Surrogate-model predictions

Calculations on the Mg_Al-Fe_i complex in rhombohedral LaAlO3 with ML-HSE06 yield a binding energy for E_F pinned at the conduction band's bottom of 0.25 eV.